Within ML-r2SCAN shifted to the HSE06 gap, Cs4Li2Nb12Cd3O36 (P-1) is found to have a refractive index at 589 nm (along c) of 2.05. B2S3 (R-3c) was studied in ML-r2SCAN+rVV10 shifted to the HSE06 gap, where its predicted onset above band gap equals 0.163 eV. Within ML-r2SCAN with HSE06 band edges, substitutional La on the Ag site (La_Ag) in Al2Cd3Ag2HgS8 (I-42m) (remark: further charges may be stable) is found to have a transition level below conduction band (+1/0) of 0.13 eV. the Sr-Mg-Zn-Ga compound Sr2MgZn4Ga3 (P-4m2) was studied in ML-r2SCAN, where its interband ε2 (5 eV) equals 4.66.